Estimates, from a fitted model

cubic Sn0.4Te0.27Pb0.73Se0.6 (No. 225)? ML-estimated bandgap is 0.07 eV.
Moreover, In0.06Bi1.94O3 has an ML-estimated band gap of 2.8 eV.
Near room temperature, the ML-estimated fundamental band gap of NaLa(InS3)2 [P21/c] is 1.7 electron volts.
Just to confirm, the room-temperature ML-estimated energy gap of Al13AgSn3S23 is 3.02 eV.
Nominal ML-estimated fundamental gap of YSe0.96Te0.04NO2: 3.05 eV
CaMgLu2O5    ML-estimated fundamental gap    5.10 eV
Chapter 3 focuses on Sr2Ca0.04Mg0.96O2Cl2, with an ML-estimated fundamental gap of 6.1 electron volts.
So the ML-estimated band gap of dipotassium tetraiodozincate is 4.3 eV.